Estimated by a model fitted to DFT

ML-predicted HSE06 gives Ni occupying one Sc site in the first coordination shell of substitutional Zn on the Sc site in bixbyite Sc2O3 (remark: shallow levels aren't counted) a 0/-1 level, VBM-referenced of 1.47 eV.
ML-HSE06 gives a titanium-for-zirconium substitution adjacent to an interstitial vanadium atom in monoclinic ZrO₂ (P2₁/c) (remark: shallow levels aren't counted) a double donor level (2+/+) above Ev of 2.99 eV.